Estimates, from a fitted model

Columns: ML-estimated longitudinal sound velocity [km/s]; ML-estimated Debye temperature [K]; ML-estimated mean atomic volume [Å³]; ML-estimated highest phonon frequency [meV]
Ba₃Ni₃Te₇ = 3.03 181 28.8 25.4
BaBe₂Sb₂ = 4.24 279 24.3 57.5
F₂ = 2.49 157 15.15 137
Ba6Ga2Se9 = 3.41 198 30.6 30.5
Co₃Cr₂Si₃ = 7.1 572 11.52 56.9
CoTe₁.₆₉₂Pt₀.₁₈₈ = 3.68 238 21.2 29.9
ZrMoCo = 5.3 316 16.01 35.9
CaSb = 4.19 248 31.5 26.7
Ca₅Li₆Si₉ = 6.7 456 20.0 61.4
HfPtAs = 4.10 239 16.91 29.5
BeGeAsSb₀.₀₈P₀.₉₂ (Cc) = 6.0 443 18.69 72.8
Co2SiH2O5 = 6.1 486 10.13 304
Hf₀.₀₁Zr₀.₉₉Br₂.₈₇ = 2.77 152 30.9 32.8
V₂CS = 7.7 601 11.52 80.7
Na5GeSb3 = 3.18 205 28.8 30.7
Ca0.1Mg1.9Si0.39Sn0.6Bi0.01 = 5.6 396 24.1 34.4
Sr₂BeSb₂ = 3.92 237 30.0 59.6
NaTbCdTe3 (Cmcm) = 2.84 161 31.5 21.2
BaFe1.81Co0.19As2 = 4.37 298 20.5 34.1
AgErTe₂ = 3.16 178 28.9 19.4
LaTeIrO = 3.69 194 20.6 57.5
FePSe = 6.9 583 14.65 56.6
Mg2Si0.39Ge0.24Sn0.36Bi0.01 (Fm-3m) = 5.9 436 23.0 34.8
Ta₂BS₂ = 4.07 281 15.87 84.4
ZnIn₂SiAs₄ = 4.61 285 24.4 48.1
Tm₃S₄ = 4.51 283 22.0 39.4
V₂GaC = 7.1 592 11.96 84.0
Ca₃In₂Ga₉Sb₁₃ = 3.70 217 28.4 29.4